Estimated by a model fitted to DFT

Compound, Functional, Remark, Separation work [J m⁻²]
film of YSb(100) on KPrS₂(10-14), ML-estimated r2SCAN+rVV10, this method failed a lab check: work of separation, 0.9